Neither calculated nor measured, every value below is a machine-learned model's estimate of what the named method would find. Some random noise has been added.

Property: best-site segregation energy (interface minus semiconductor interior); system: an extra Ag atom between lattice sites at the buried interface of amorphous La0.9Ga0.1O1.5-covered SiGe(001) (remark: an idealized interface; a learned potential made the glass); surrogate r2SCAN value: about -1.9 eV.
The table lists the surrogate r2SCAN segregation energy (dopant energy at the best interface site minus that inside the semiconductor) for Ga substituting for Ge at the Ge(110) face beneath a layer of Li (remark: an idealized interface) as about -0.8 eV.
For the segregation energy per atom (most stable interface position minus a position inside the semiconductor) for interstitial Cu at an interface site in the Pt/Si(001) stack (remark: an idealized interface), the surrogate r2SCAN value is -1.50 eV.
Method: surrogate r2SCAN; property: interfacial segregation energy; structure: In at a site normally held by Ge at the plane of contact between ScCu (relaxed from COD 1523972) and Ge(110) (remark: an idealized interface); value: -0.5 eV.
The interfacial segregation energy that surrogate r2SCAN assigns to the Pd_i defect at the buried interface of Re-covered Ge(110) (remark: an idealized interface) is about -1.60 eV.
In the surrogate r2SCAN description of an interface between Au and Ge(110) containing a single Mg atom replacing Ge (remark: an idealized interface), the segregation energy per atom (most stable interface position minus a position inside the semiconductor) is -2.3 eV.
This section concerns the F_i defect at the amorphous Ho0.7Si0.3O1.41N0.16/Ge(001) interface (remark: an idealized interface; a learned potential made the glass), whose segregation energy (best interface site versus semiconductor bulk, negative values favour pile-up) in surrogate r2SCAN is -2.4 eV.
The table lists the surrogate r2SCAN bulk-to-interface transfer energy (dopant energy at the best interface site minus that in the semiconductor) for the Zr interstitial at the interface that Si(111) forms with Hf5Si3 (remark: an idealized interface) as -2.5 eV.
Next is an interstitial Mo atom where CuTe meets Si(110) (remark: an idealized interface), where surrogate r2SCAN puts the best-site segregation energy (interface minus semiconductor interior) at -1.7 eV.
Surrogate r2SCAN | interstitial Mn at the boundary between Si3Ge(001) and a film of amorphous Ga2O3 (remark: an idealized interface; a learned potential made the glass) | solute segregation energy (energy with the dopant at its preferred interface site less that with it in the semiconductor) | 0.16 eV
The minimum segregation energy (interface minus semiconductor interior, at the most favourable site) for an extra Ru atom between lattice sites where NbB meets Ge(111) (remark: an idealized interface), according to surrogate r2SCAN, is -2.5 eV.
At the surrogate r2SCAN level, the segregation energy (negative when the best interface site is more stable than a site inside the semiconductor) for substitutional Sb at the interface of SiGe(001) with an overlayer of ZrGe2 (remark: an idealized interface) is -0.66 eV.
Turning to the Sb_Ge substitutional defect in the interfacial region of La (fcc)/Ge(110) (remark: an idealized interface), the surrogate r2SCAN dopant segregation energy amounts to about -1.5 eV.
The table lists the surrogate r2SCAN best-site segregation energy for an extra Na atom between lattice sites sitting between the Hf5Si3 film and the Si(111) surface (remark: an idealized interface) as -0.7 eV.
Within the surrogate r2SCAN approximation, the best-site segregation energy for the Li_i defect sitting between the LaB6 film and the Si(001) surface (remark: an idealized interface) takes the value -0.51 eV.
If surrogate r2SCAN is used for Pd3P on SiGe(001) with one C atom in place of a host Si atom at the interface (remark: an idealized interface), the resulting interfacial segregation energy (energy at the preferred interface site, taking the semiconductor interior as zero) is about -0.3 eV.
